Properties predicted by machine learning for known or invented materials (not simulated directly):

P21/m MoTe2(001) on F-43m TiPtFe(110)
functional: ML-r2SCAN+rVV10 with HSE06 band edges
remark: this method failed a lab check
electron barrier: 1.0 eV

La3Tm2Ru2 [C2/c]
functional: ML-r²SCAN
bulk modulus: 52 GPa

In0.625Ga0.375As0.6875P0.3125/In0.25Al0.4375Ga0.3125Sb heterojunction on InP(001)
functional: ML-HSE06 with spin–orbit coupling
remark: this method failed a lab check
hole barrier from the first layer into the second: -0.9 eV

orthorhombic Cs2Cd3TeS3 [Pna2_1, No. 33], Co_Cd
functional: an ML model of the study of a defect (r2SCAN+rVV10, against HSE06's band edges, with one trapped carrier's self-interaction removed)
remark: further charges may be stable
defect's formation energy in mid-gap, under the growth that favours it: 0.3 eV

CaZr5Se3O17 [R-3]
functional: ML-r²SCAN
remark: without LO-TO splitting
highest zone-center phonon frequency: 840 cm-1

tetragonal TiCo4Au3 [P4/mmm, No. 123]
functional: ML-r²SCAN
bulk modulus: 163 GPa

orthorhombic LaIrPdAl5 [Imm2, No. 44]
functional: ML-r²SCAN
formation energy: -0.8 eV/atom

amorphous P0.7Si0.3O2.35 on GaN
functional: ML-r2SCAN with hybrid band edges
remark: a learned potential made the glass; this method failed a lab check
electron barrier: 4.7 eV